Estimates, from a fitted model

For each compound: ML-estimated atomic volume [Å³]; ML-estimated formation enthalpy [eV/atom]; ML-estimated bulk modulus [GPa]; ML-estimated Debye θ [K]
Zn$_{3}$VS$_{2}$H$_{3}$O$_{11}$ = 11.0 -1.64 58 385
MoO0.6S1.4 = 16.4 -1.18 70 334
Mg$_{3}$LiAs$_{3}$O$_{11}$ = 11.4 -2.22 96 543
CaVOF4 = 13.6 -3.43 61 418
CaCr2N10 (Pbam) = 14.4 0.12 31.4 361
TbB$_{6}$Rh$_{12}$ = 12.3 -0.46 236 383
Zn$_{2}$K$_{2}$Ge$_{6}$O$_{15}$ = 14.4 -2.00 61 360
TiCuNd$_{2}$O$_{6}$ = 11.9 -3.10 152 430
ScC$_{2}$BrCl$_{6}$ = 27 -1.06 9.6 169
triclinic Sn$_{2}$BaH$_{12}$O$_{6}$F$_{6}$ (P$\bar{1}$) = 11.0 -1.63 23.6 266
Mo$_{2}$VAsO$_{8}$ = 12.7 -1.97 66 400
Te$_{3}$Pt = 26 -0.27 57 202
PrK$_{2}$Cl$_{5}$ = 28 -2.51 22.5 213
NbSb$_{3}$ = 24 -0.28 93 302
Cs$_{2}$Zr$_{3}$Te$_{4}$In$_{3}$ = 31 -0.90 39.3 182
Cr$_{2}$Cs$_{3}$P$_{3}$S$_{12}$ = 27 -0.90 18.3 194
Ca1.89Sr0.11IrO4 = 12.6 -2.31 141 363
NiCaF$_{4}$ = 12.4 -3.20 87 457
MgEr$_{2}$O$_{4}$ = 13.2 -3.66 140 437
Lu$_{3}$CsF$_{10}$ = 15.0 -4.18 66 296
Hf5Sn3Cr = 20 -0.47 121 245
CuAg2F4 = 13.2 -1.43 58 215
FeGa$_{2}$Te$_{4}$ = 29 -0.38 34.3 201
Cr$_{2}$SrK$_{2}$O$_{8}$ = 15.2 -2.26 41.5 319
Bi$_{2}$Te$_{2}$O$_{7}$ = 15.6 -1.21 50.0 231
MnK$_{2}$H$_{2}$OBr$_{5}$ = 26 -1.42 14.9 153
Ca5Ge2SO12 = 13.7 -2.78 85 442
Cu$_{3}$SrBa$_{2}$O$_{6}$ = 15.2 -1.91 89 355
SbIr = 18.9 -0.33 172 256
Zn$_{4}$Ho$_{8}$Ca$_{5}$O$_{21}$ = 12.9 -3.31 136 426
Ni$_{1.9}$S$_{0.1}$Si = 11.5 -0.50 182 439
MnKRb$_{2}$C$_{6}$N$_{6}$ = 20 -0.21 20.1 210